# Values estimated by a neural network for known or invented materials

When trigonal GeO2(10-11) contacted by tetragonal Sn(110) is calculated with ML-r²SCAN+rVV10 with HSE06 band edges (remark: this method failed a lab check), the electron barrier is 1.2 eV.
When NaYTi6C8 [Fm-3m, No. 225] is calculated with ML-r2SCAN, the energy of formation is -0.4 eV per atom.
When the (10-1) surface of Ti4VMn [C2/m] is calculated with ML-r2SCAN, the work function is 3.5 eV.
When Mn6Ni16Se7 [Fm-3m, No. 225] is calculated with ML-r2SCAN, the shear modulus is 53 GPa.
We ran ML-r²SCAN+rVV10 on a two-layer LuBiTe3 slab (remark: this method failed a lab check) and found that its work of separation is 0.28 J/m².
When Ta3Pt in contact with a-HfO2 is calculated with ML-r2SCAN (remark: a learned potential made the glass), the unrelaxed work of separation is 3.3 J/m².
When CaLaYWO6 [P1, No. 1] is calculated with ML-HSE06, the electronic permittivity is 4.5.
When tetragonal MgAs4(100) with a cubic ScAuSn(110) overlayer is calculated with ML-r²SCAN+rVV10 with HSE06 band edges, the valence offset (film less substrate) is 0.8 eV.
We ran ML-r2SCAN on a single Sn ↔ Sr site swap in distrontium stannate [I4/mmm, No. 139] (charge: 0) and found that its energy to exchange two nearby atoms is 4.6 eV.
When an amorphous SiO2/HfO2 gate stack with 75% Mg–25% Na oxide dipole layer is calculated with ML-r2SCAN (remark: a learned potential made the glass; this method failed a lab check; the HfO2 is largely crystalline), the threshold shift is -0.75 V.
When interstitial H in Zn8TeSe7 [F-43m] (in the growth that favours it most) is calculated with ML-r²SCAN with HSE06 band edges (remark: further charges may be stable), the formation energy with Fermi level in mid gap is 2.0 eV.
We ran an ML model of a dielectric-dependent hybrid with spin–orbit coupling on the β-Al0.25In0.25Ga1.5O3–β-(In0.125Ga0.875)2O3 heterointerface grown on β-AlIn0.25Ga0.75O3(010) (remark: this method failed a lab check) and found that its electron barrier from the first layer into the second is -0.2 eV.
When Pt as a dilute alloying solute in bcc elemental chromium is calculated with ML-r2SCAN, the heat of solution from its element is -0.2 eV.
We ran ML-r2SCAN on C15 GdIr2 and found that its shear modulus is 88 GPa.
We ran ML-RPBE on the (11-1) surface of YVMnSi2 [C2/m, No. 12] and found that its adsorption energy of O by RPBE is -2.0 eV.
When CaPd2As [Pnma, No. 62] is calculated with ML-r2SCAN, the shear modulus is 34 GPa.
When interstitial H in SrCu2O2 [I41/amd] is calculated with ML-r²SCAN with HSE06 band edges (remark: further charges may be stable), the transition level above valence band (+1/0) is 1.9 eV.
We ran ML-r²SCAN on a learned potential's paths on Pt vacancy hopping in Ti2BeIr3Pt10C [P3m1, No. 156] (path: the easiest) and found that its migration barrier is 1.8 eV.
When the trigonal V6C5(0001)/columbite MgNb2O6(100) interface is calculated with ML-r²SCAN+rVV10 (remark: this method failed a lab check), the work of separation is 1.2 J/m².
When the (100) surface of Sc5Si4 [Cmce, No. 64] is calculated with ML-r2SCAN, the work function is 4.7 eV.
We ran an ML model of the study of adsorption in HSE06+D4 (starting from r²SCAN's structures) on the (010) surface of BaSrRh4Ga4 [Cmmm, No. 65] and found that its adsorption energy of C by HSE06+D4 is 3.3 eV.
We ran ML-r²SCAN+rVV10 on amorphous Al0.55Hf0.2Lu0.16W0.09O1.73 (remark: a learned potential made the glass) and found that its Young's modulus is 126 GPa.
We ran ML-r²SCAN+rVV10 with HSE06 band edges on sodalite-type Ca4Al6O13(100) contacted by cubic VN(100) (remark: this method failed a lab check) and found that its electron barrier is 1.7 eV.
When the cubic InAs(110)/cubic Rb2Se(110) interface, fit 2 is calculated with ML-r²SCAN+rVV10 (remark: this method failed a lab check), the work of separation is 0.6 J/m².
When the Fe(110)/B-terminated TaB2(0001) interface is calculated with ML-r²SCAN+rVV10 (remark: this method failed a lab check), the work of separation is 4.6 J/m².
When GdYN2 [R-3m, No. 166] is calculated with ML-r2SCAN, the shear modulus is 120 GPa.
We ran ML-HSE06 with spin–orbit coupling on the CdMgS (Cd content 75%)–Al0.125Ga0.875As0.1875Sb0.8125 heterointerface grown on InP(001) (remark: this method failed a lab check) and found that its electron barrier from the first layer into the second is 0.5 eV.
When the Be(0001)/corundum-type Ga2O3(0001) interface is calculated with ML-r²SCAN+rVV10 with HSE06 band edges, the electron barrier is 1.3 eV.
We ran ML-HSE06 on Ac2LaBe3Zn6H27 [Pnma, No. 62] and found that its estimated band gap is 4.3 eV.
We ran ML-r²SCAN+rVV10 with HSE06 band edges on the Au(111)/1L PtSe2 contact (remark: this method failed a lab check) and found that its electron barrier is 0.8 eV.
We ran ML-r²SCAN+rVV10 on Ra4Ba4PtHf7O24 [P-43m, No. 215] and found that its hole mass is 3.2 m_e.
We ran ML-HSE06 on KTlCl3 [R-3, No. 148] and found that its estimated band gap is 2.5 eV.